Estimated by a model fitted to DFT

1. film of trigonal CaMg₂N₂ (0001) on tetragonal CsAgO (110): surrogate r2SCAN+rVV10 separation work 0.53 J/m²
2. Rh (001)/TiSi₂ (010) (C49 structure): surrogate r2SCAN+rVV10 (remark: this method has passed no lab check, and failed one on pairs that react) ideal work of separation (W_sep) 5.4 J/m²
3. film of cubic SrTl (110) on hexagonal Mg (0001): surrogate r2SCAN+rVV10 separation work 1.17 J/m²
4. V (110)/Ta-terminated TaN (0001) (tungsten carbide structure): surrogate r2SCAN+rVV10 (remark: this method has passed no lab check, and failed one on pairs that react) ideal work of separation (W_sep) 5.71 J/m²
5. film of cubic CuI (110) on orthorhombic Pb₂OClF (001): surrogate r2SCAN+rVV10 separation work 0.32 J/m²
6. film of cubic Al (111) on orthorhombic BaCl₂ (100): surrogate r2SCAN+rVV10 (remark: this method failed a lab check: work of separation) separation work 0.37 J/m²
7. P63/mmc MoTe2(0001) on R-3m Bi2Se3(0001): surrogate r2SCAN+rVV10 separation work 0.26 J/m²
8. film of cubic Co₂MnGa (100) on tetragonal Cu₂CdSnTe₄ (001): surrogate r2SCAN+rVV10 (remark: this method failed a lab check: work of separation) separation work 2.07 J/m²
9. film of cubic V₃Sb (100) on tetragonal RbAlF₄ (001): surrogate r2SCAN+rVV10 (remark: this method failed a lab check: work of separation) separation work 0.27 J/m²
10. CuAu(101) on YSi(111) (CrB structure): surrogate r2SCAN+rVV10 (remark: this method has passed no lab check, and failed one on pairs that react) ideal work of separation (W_sep) 2.21 J/m²
11. film of cubic Rh (111) on tetragonal Y₂Ge₂O₇ (001): surrogate r2SCAN+rVV10 (remark: this method failed a lab check: work of separation) separation work 1.13 J/m²
12. film of tetragonal Mo₂B (101) on orthorhombic PtGe₂ (101): surrogate r2SCAN+rVV10 separation work 3.41 J/m²